Output of a DFT surrogate for real and hypothetical materials (not first-principles results).

ML-r2SCAN run on hexagonal YPd₃Al₂ [#191] finished: shear modulus = 67 GPa
an ML model of a dielectric-dependent hybrid + SOC run on K₀.₅Ag₀.₅NbO₃/SrSn₀.₂₅Ti₀.₇₅O₃ heterostructure, pseudomorphic on Sr₀.₅Pb₀.₅TiO₃(001) (remark: this method failed a lab check) finished: hole barrier from K₀.₅Ag₀.₅NbO₃ into SrSn₀.₂₅Ti₀.₇₅O₃ = 0.5 eV
ML-r2SCAN run on orthorhombic Pd₂Cu₂O₅ [#33], neutral Va(O), oxygen chemical potential at its upper limit finished: E_form = 1.8 eV
ML-RPBE run on tetragonal Y₅InGe₂ [#140], (001) slab finished: E_ads(H) from RPBE = -0.8 eV
ML-r2SCAN and HSE06 run on Ca4Ru2O9 [P321] finished: optical permittivity ε_opt = 4.4
ML-r2SCAN run on a-SiO₂/a-HfO₂ (oxide layer: 75% La + 25% Cs) (remark: a learned potential made the glass; this method failed a lab check; the HfO2 is largely crystalline) finished: ΔV_th = -0.96 V
ML-r2SCAN run on hexagonal Ag₃Co [#194], (0001) slab finished: vacuum work function = 4.4 eV
ML-RPBE run on orthorhombic CB₄ [#58], (101) slab finished: E_ads(N) from RPBE = -0.6 eV